BaLa4GaSeO7 (P212121)
functional: ML-r²SCAN
hole effective mass m_p*: 4.3 m_e

rhombohedral Ta4ScC5 (R-3m), (0001) facet
functional: ML-r²SCAN
E_surf: 3.40 J/m^2

hexagonal Al3NiCa2 (P6_3/mmc)
functional: ML-r²SCAN
shear modulus: 51 GPa

monoclinic PtRhNb (C2/m)
functional: ML-r²SCAN
enthalpy of formation: -0.62 eV atom⁻¹

amorphous Al0.72Hf0.13La0.12Sc0.03O0.935N0.42
functional: ML-r2SCAN+rVV10
remark: a learned potential made the glass
density: 4.71 g cm⁻³

triclinic Bi4Ta2Y3Na8O20 (P-1)
functional: ML-r²SCAN
remark: without LO-TO splitting
highest optical phonon frequency at Γ: 710 cm-1

Sn(100) on MgWO4(−111) (wolframite structure)
functional: ML-r2SCAN+rVV10 with HSE06 band edges
n-type SBH: 0.52 eV

trigonal OsKNaCl6 (P-31c)
functional: ML-r²SCAN
hole effective mass m_p*: 11.1 m_e

orthorhombic PtGe(001)/orthorhombic NdRhO3(100) Schottky contact
functional: ML-r2SCAN+rVV10 with HSE06 band edges
remark: this method failed a lab check; 4f levels left out
n-type SBH: 0.94 eV

orthorhombic ZnAg3Y4 (Pmm2)
functional: ML-r²SCAN
enthalpy of formation: -0.31 eV atom⁻¹

monoclinic Al3Si6Ge4P3 (Cc), (010) facet
functional: ML-r2SCAN+rVV10
E_surf: 1.39 J/m^2

monoclinic Cd20CSe21 (C2/m)
functional: ML-HSE06
estimated VBM–CBM gap: 0.55 eV

Ni (Fm-3m), dilute Sc solute
functional: ML-r²SCAN
enthalpy of solution from the pure element: -0.78 eV

LaScO3 (Pnma), interstitial H, in the growth that favours it most
functional: ML-r2SCAN with HSE06 band edges
remark: further charges may be stable
formation energy with the Fermi level at midgap: 1.32 eV

amorphous Si78Ca12Al10 oxynitride with 30% N
functional: ML-r2SCAN+rVV10
remark: a learned potential made the glass
energy of formation: -2.41 eV atom⁻¹

orthorhombic HfBa2As3 (Cmcm)
functional: ML-r²SCAN
Drude plasma frequency calculated with r2SCAN: 2.54 eV